1. Li2CaFeF6 [R3, No. 146]: ML-r2SCAN+U density of states effective mass for electrons 17.4 m_0